Surrogate-model predictions

| formula | method | remark | interfacial work of separation [J m-2] |
|---|---|---|---|
| P63/mmc ZrNi3(0001) on P-3m1 Ba5Nb4O15(0001) | ML-estimated r2SCAN+rVV10 | this method failed a lab check: work of separation | 1.1 |